matlockite-structured BiOCl(001)–Re(0001) interface by ML-r²SCAN+rVV10 with HSE06 band edges => Schottky barrier Φ_n -0.06 eV
La-Ag-In compound LaAg5In2 (space group Cm) by ML-DFT (r2SCAN) => E_form -0.22 eV atom⁻¹
amorphous B-Mo-Ni-Co (27 at.% Mo, 23 at.% Ni and 5 at.% Co, balance B) by ML-DFT (r2SCAN) (remark: a learned potential made the glass; the modulus is about 15% above a fully relaxed glass's) => elastic modulus 233 GPa
Sc2Ge2O7 (space group C2/m), (110) surface, from the bulk band edges by ML-hybrid DFT (HSE06) => E_vac − E_VBM 8.86 eV
Li2PbNi(NO2)6 (space group Fm-3) by ML-r²SCAN+U and HSE06 => high-frequency relative permittivity 3.08
yttrium bismuth aluminum oxide (YBiAl2O6) (space group P2_1/m), point defect H_i by an ML model of the study of a defect (r²SCAN, against HSE06's band edges) (remark: further charges may be stable) => defect formation energy E_f (E_F at midgap, most favorable chemical potentials) 1.75 eV
InBe₂AgTe₄ (space group I4̄2m, tetragonal), beryllium antisite on the silver site, optimal growth conditions for forming the defect by ML-r²SCAN+rVV10 with HSE06 band edges (remark: further charges may be stable) => formation energy with the Fermi level at midgap 0.70 eV
SnSbTe2 (space group R3m) by ML-r²SCAN+rVV10 => compression modulus 35.9 GPa
RbCaSi3N5 (space group P2_1) by ML-DFT (r2SCAN) => predicted band gap 3.80 eV
rubidium magnesium aluminum phosphide (RbMgAlP2) (space group P2/c), at 300 K by ML-DFT (r2SCAN) => phonon thermal conductivity of the isotopically pure crystal 4.1 W/m·K
GaAs/In0.6875Al0.3125P on In0.5625Al0.4375P(001) by ML-HSE06+SOC (remark: this method failed a lab check) => conduction-band edge of In0.6875Al0.3125P above that of GaAs 0.35 eV
potassium sodium aluminum oxide (KNa2AlO3) (space group Pmmn) by ML-DFT (r2SCAN) => high-frequency relative permittivity 2.57